Surrogate-model predictions

Within ML-predicted r²SCAN+rVV10, cubic Ti₂C(100)/L12 ThRh₃(110) is found to have an ideal work of separation of 4.78 J/m^2.
Within ML-predicted r²SCAN+rVV10, hexagonal AlB₂(0001)/InSe(0001) [P6₃/mmc] (remark: this method failed a lab check: work of separation) is found to have an ideal work of separation of 0.35 J/m^2.
P4/mmm MnPt(110) on C2/m Hf2Te(001) was studied in ML-predicted r²SCAN+rVV10, where its ideal work of separation equals 2.14 J/m^2.
the interface between Pb(111) and GaN(10−10) (wurtzite type) was studied in ML-predicted r²SCAN+rVV10 (remark: this method failed its lab check), where its ideal work of separation equals 0.95 J/m^2.
tetragonal Zr₂Ni(110)/bcc Nb(111) was studied in ML-predicted r²SCAN+rVV10, where its ideal work of separation equals 3.75 J/m^2.
Within ML-predicted r²SCAN+rVV10, P42/mnm CoGa3(001) on R-3m Ti8C5(01-12) is found to have an ideal work of separation of 3.05 J/m^2.
Pm-3m VTc(100) on C2/m CuAl(11-2) was studied in ML-predicted r²SCAN+rVV10, where its ideal work of separation equals 4.26 J/m^2.
Within ML-predicted r²SCAN+rVV10, hcp Os(0001)/monoclinic MoO₂(10-1) is found to have an ideal work of separation of 2.74 J/m^2.
Within ML-predicted r²SCAN+rVV10, Fd-3m NdPt2(111) on I4/mcm Hf2Ge(112) is found to have an ideal work of separation of 4.06 J/m^2.
Within ML-predicted r²SCAN+rVV10, cubic ScSb(100)/D03 Fe₃Si(111) is found to have an ideal work of separation of 2.04 J/m^2.
Within ML-predicted r²SCAN+rVV10, L12 NbRh₃(100)/hexagonal Ru(0001) is found to have an ideal work of separation of 5.37 J/m^2.
Within ML-predicted r²SCAN+rVV10, P-6m2 MoP(10-10) on Pm-3m SmRh(110) is found to have an ideal work of separation of 3.08 J/m^2.